These calculated values have been blurred a little, so none is exact

Calculations on Te migration by the vacancy mechanism in SiC (space group P63mc) (4H, on Si's site, paired with a vacancy of Si, charge -2) with approximate DFT-r2SCAN yield a migration energy barrier E_m parallel to the (0 0 1) plane of 4.05 eV.
Calculations on diffusion of interstitial fluorine in Si (space group Fd-3m) (diamond-cubic, singly negative) with approximate DFT-r2SCAN yield an energy barrier for three-dimensional migration of 0.53 eV.
Calculations on substitutional niobium on the hafnium site adjacent to an oxygen interstitial in monoclinic HfO2 (space group P2_1/c) with approximate DFT-HSE06 yield an E_b ((Nb(Hf)–O(i))[2-] formed from Nb(Hf)[0] + O(i)[2-], positive means attraction) of 0.64 eV.
With approximate DFT-HSE06, we obtain for substitutional aluminum on the silicon site adjacent to substitutional arsenic on the silicon site in α-quartz SiO2 an E_b ((Al(Si)–As(Si))[1+] formed from Al(Si)[0] + As(Si)[1+], positive means attraction) of 0.35 eV.
Calculations on substitutional magnesium on the aluminum site adjacent to a missing aluminum atom in corundum (Al2O3) with approximate DFT-HSE06 (remark: Mg_Al–v_Al can rearrange into a lower defect; v_Al can rearrange into a lower defect) yield an E_b ((Mg(Al)–V(Al))[1-] formed from Mg(Al)[1-] + V(Al)[0], positive means attraction) of 0.11 eV.